Estimates for ideal, clean interfaces

According to ML-estimated r²SCAN+rVV10, calcium(001) on fluorite-structured calcium fluoride (110) (remark: this method failed a lab check: a work of adhesion's change between two substrates) has a work of separation of 0.6 J/m².
At the ML-estimated r²SCAN+rVV10 level, the α-Ga(001)/trigonal samarium oxysulfide (01-11) interface (remark: this method failed a lab check: work of separation) shows a work of separation of 0.71 J/m².
According to ML-estimated r²SCAN+rVV10, the CsCl-type TmTl(100)/cubic cesium lead fluoride (100) interface (remark: this method failed a lab check: work of separation) has a work of separation of 2.23 J/m².
According to ML-estimated r²SCAN+rVV10, magnesium(0001) on spinel-structured magnesium gallate (001) (remark: this method failed a lab check: a work of adhesion's change between two substrates) has a work of separation of 0.74 J/m².
According to ML-estimated r²SCAN+rVV10, P4/mbm Hf3Si2(100) on P63mc CdS(11-20) (remark: this method failed a lab check: work of separation) has a work of separation of 2.52 J/m².
According to ML-estimated r²SCAN+rVV10, the AuCu3-type TmIn3(111)/cubic cadmium fluoride (111) interface (remark: this method failed a lab check: work of separation) has a work of separation of 1.18 J/m².
At the ML-estimated r²SCAN+rVV10 level, the hexagonal Ru7B3(10-10)/orthorhombic barium iodide (001) interface (remark: this method failed a lab check: work of separation) shows a work of separation of 1.13 J/m².
At the ML-estimated r²SCAN+rVV10 level, ruthenium(0001) on orthorhombic perovskite-structured yttrium orthoaluminate (001) (remark: this method failed a lab check: a work of adhesion's change between two substrates) shows a work of separation of 1.78 J/m².
At the ML-estimated r²SCAN+rVV10 level, Pnma SrNbO3(010) on I4/mmm K2MgH4(001) (remark: this method failed a lab check: work of separation) shows a work of separation of 1.79 J/m².
At the ML-estimated r²SCAN+rVV10 level, P-3m1 Ta2C(10-10) on Fm-3m PtIn2(111) shows a work of separation of 2.98 J/m².
At the ML-estimated r²SCAN+rVV10 level, the zinc-blende aluminum antimonide (100)/cubic barium zirconate (100) interface shows a work of separation of 1.64 J/m².
According to ML-estimated r²SCAN+rVV10, the tetragonal palladium sulfide (110)/hexagonal BaAgP(10-10) interface has a work of separation of 1.51 J/m².